Estimated by a model fitted to DFT

Formula, Method, Remark, Result
orthorhombic distrontium silicide (001) with a cubic LaNi2 (100) overlayer, ML-predicted r²SCAN+rVV10, this method failed a lab check: work of separation, work of interfacial separation 1.78 J/m^2
rhombohedral barium hexafluorostannate (10-10) with a marcasite-type copper diselenide (010) overlayer, ML-predicted r²SCAN+rVV10, this method failed a lab check: work of separation, work of interfacial separation 0.2 J/m^2
Ru(0001) on N-ended Ta2N(0001) (ε-Fe2N structure), ML-predicted r²SCAN+rVV10, "this method has passed no lab check, and failed one on pairs that react", work of separation (WoS) 2.92 J/m^2
Pm-3m BaZrO3(110) on F-43m BeS(110), ML-predicted r²SCAN+rVV10, -, work of interfacial separation 1.46 J/m^2
C2/m Ni3Sn4(20-1) on I41/a CaZnF4(001), ML-predicted r²SCAN+rVV10, this method failed a lab check: work of separation, work of interfacial separation 0.39 J/m^2
Fm-3m ZrB12(100) on Fd-3m LuRh2(100), ML-predicted r²SCAN+rVV10, -, work of interfacial separation 4.47 J/m^2
cubic Mo3Ga (100) with an orthorhombic dimolybdenum carbide (111) overlayer, ML-predicted r²SCAN+rVV10, -, work of interfacial separation 4.85 J/m^2
cubic FeCo (110) with a hexagonal thulium (10-11) overlayer, ML-predicted r²SCAN+rVV10, -, work of interfacial separation 3.6 J/m^2
perovskite Ti3AlC (110) with a hexagonal LaGa2 (10-12) overlayer, ML-predicted r²SCAN+rVV10, -, work of interfacial separation 2.95 J/m^2
α-GaGeTe (0001) with a trigonal CaZn2P2 (0001) overlayer, ML-predicted r²SCAN+rVV10, -, work of interfacial separation 0.46 J/m^2
rhombohedral molybdenum disulfide (0001) with a wurtzite-derived Zn2PN3 (100) overlayer, ML-predicted r²SCAN+rVV10, -, work of interfacial separation 0.44 J/m^2
iron (110) on S-terminated 211 MAX-type Ti2SC (0001), ML-predicted r²SCAN+rVV10, "this method has passed no lab check, and failed one on pairs that react", work of separation (WoS) 2.55 J/m^2